Surrogate-model predictions

hexagonal NiSb(10$\bar{1}$0) with a β′-NbRu(110) overlayer by surrogate r²SCAN+rVV10 => W$_{sep}$ 2.6 J m-2